Estimates from a network trained on simulations for possibly hypothetical materials (not first-principles results)

Formula  Space group  Theory  Result
Sr2ZnGe2  C2/m  ML-DFT (r2SCAN)  resistivity times mean free path along worst axis 258 ×10⁻¹⁶ Ω m²
In5Pt2TaZn2  R-3m, No. 166  ML-DFT (r2SCAN)  elastic constant (C12) 71 GPa
Ge2LaSi  C2, No. 5  ML-DFT (r2SCAN)  formation energy with spin-orbit coupling -0.54 eV/atom
NiO8Pd3Sr  R-3m, No. 166  ML-r2SCAN+U  gap slope with pressure -14 meV/GPa